Q: What does ML-r²SCAN+rVV10 with HSE06 band edges give for cubic cobalt disilicide (111) on cubic barium selenide (100), fit 2 (remark: this method failed a lab check)?
A: The electron Schottky barrier is 1.09 eV.

Q: What does ML-r²SCAN+rVV10 with HSE06 band edges give for orthorhombic dimolybdenum carbide (010) on hexagonal cadmium sulfide (0001)A (remark: this method failed a lab check)?
A: The electron Schottky barrier is 0.23 eV.

Q: What does ML-r²SCAN+rVV10 with HSE06 band edges give for hexagonal zirconium(0001) on orthorhombic magnesium silicon nitride (120) (remark: this method failed a lab check)?
A: The electron Schottky barrier is 2.48 eV.

Task: estimate the ML-r²SCAN+rVV10 with HSE06 band edges result for hexagonal BaAg$_5$(11$\bar{2}$1) on c-BN(110) (remark: this method failed a lab check).
Answer: electron Schottky barrier 1.83 eV

Q: What does ML-r²SCAN+rVV10 with HSE06 band edges give for bcc tantalum(100) on orthorhombic strontium hafnate (010) (remark: this method failed a lab check)?
A: The electron Schottky barrier is 1.59 eV.

Task: estimate the ML-r²SCAN+rVV10 with HSE06 band edges result for fcc platinum(110) on rhombohedral thallium antimony telluride (11$\bar{2}$0) (remark: this method failed a lab check).
Answer: electron Schottky barrier 0.08 eV

Task: estimate the ML-r²SCAN+rVV10 with HSE06 band edges result for tantalum nitride (10$\bar{1}$0) [P$\bar{6}$m2] on cubic rubidium iodide (110), fit 4 (remark: this method failed a lab check).
Answer: electron Schottky barrier 3.39 eV

Q: What does ML-r²SCAN+rVV10 with HSE06 band edges give for tetragonal tantalum dioxide (110) on hexagonal aluminum nitride (11$\bar{2}$0) (remark: this method failed a lab check)?
A: The electron Schottky barrier is 2.30 eV.

Task: estimate the ML-r²SCAN+rVV10 with HSE06 band edges result for tetragonal Ta$_3$B$_2$(100) on rhombohedral thorium(IV) nitride (0001) (remark: this method failed a lab check).
Answer: electron Schottky barrier 0.59 eV

Task: estimate the ML-r²SCAN+rVV10 with HSE06 band edges result for L12 trinickel silicide (111) on orthorhombic barium oxide (100) (remark: this method failed a lab check).
Answer: electron Schottky barrier 2.38 eV

Q: What does ML-r²SCAN+rVV10 with HSE06 band edges give for Fm-3m ScSb(100) on F-43m LiZnP(110) (remark: this method failed a lab check)?
A: The electron Schottky barrier is 1.01 eV.

Q: What does ML-r²SCAN+rVV10 with HSE06 band edges give for Fm-3m LaMg3(111) on R-3m Bi2Se3(0001) (remark: this method failed a lab check)?
A: The electron Schottky barrier is -0.64 eV.

Task: estimate the ML-r²SCAN+rVV10 with HSE06 band edges result for tetragonal Sr$_2$Nb$_5$O$_9$(001) on orthorhombic BaPdS$_2$(110) (remark: this method failed a lab check).
Answer: electron Schottky barrier -0.02 eV

Task: estimate the ML-r²SCAN+rVV10 with HSE06 band edges result for hexagonal Pt$_2$B(0001) on cubic strontium oxide (100) (remark: this method failed a lab check).
Answer: electron Schottky barrier 2.36 eV

Q: What does ML-r²SCAN+rVV10 with HSE06 band edges give for Fd-3m MgCu2(110) on P-421m BaSe3(100) (remark: this method failed a lab check)?
A: The electron Schottky barrier is 0.93 eV.

Task: estimate the ML-r²SCAN+rVV10 with HSE06 band edges result for hexagonal scandium diboride (0001) on cubic argon(111) (remark: this method failed a lab check).
Answer: electron Schottky barrier 4.00 eV

Task: estimate the ML-r²SCAN+rVV10 with HSE06 band edges result for hexagonal niobium diboride (10$\bar{1}$1) on cubic dysprosium oxide (110) (remark: this method failed a lab check; 4f levels left out).
Answer: electron Schottky barrier 1.85 eV

Task: estimate the ML-r²SCAN+rVV10 with HSE06 band edges result for bcc niobium(110) on hexagonal boron nitride (0001), fit 2 (remark: this method failed a lab check).
Answer: electron Schottky barrier 2.13 eV

Q: What does ML-r²SCAN+rVV10 with HSE06 band edges give for ZrSi2-type hafnium digermanide (010) on cubic aluminum phosphide (110) (remark: this method failed a lab check)?
A: The electron Schottky barrier is 0.76 eV.

Q: What does ML-r²SCAN+rVV10 with HSE06 band edges give for hexagonal tungsten mononitride (10$\bar{1}$0) on rhombohedral germanium telluride (11$\bar{2}$0), fit 2 (remark: this method failed a lab check)?
A: The electron Schottky barrier is 0.71 eV.

Q: What does ML-r²SCAN+rVV10 with HSE06 band edges give for cubic CoGa(110) on tetragonal barium orthostannate (001) (remark: this method failed a lab check)?
A: The electron Schottky barrier is 1.87 eV.

Task: estimate the ML-r²SCAN+rVV10 with HSE06 band edges result for fcc gold(110) on hexagonal molybdenum ditelluride (0001) (remark: this method failed a lab check).
Answer: electron Schottky barrier 0.38 eV

Q: What does ML-r²SCAN+rVV10 with HSE06 band edges give for hexagonal titanium(0001) on titanium dioxide (101) [I4$_1$/amd], fit 2 (remark: this method failed a lab check)?
A: The electron Schottky barrier is 0.06 eV.

Q: What does ML-r²SCAN+rVV10 with HSE06 band edges give for fcc copper(100) on hexagonal cadmium sulfide (10$\bar{1}$0) (remark: this method failed a lab check)?
A: The electron Schottky barrier is 0.35 eV.